formula  symmetry  functional  shear modulus [GPa]
LaPd2Cu4  I4/mmm  ML-r²SCAN  35.1